Estimated by a model fitted to DFT

ML-predicted r2SCAN+rVV10 run on bcc molybdenum(110)/monoclinic Pt₃Si(101̄) interface finished: interface separation energy = 4.24 J m-2
ML-predicted r2SCAN+rVV10 run on hexagonal Zr₃Al₃C₅(0001)/L21 Co₂FeAl(100) interface finished: interface separation energy = 3.83 J m-2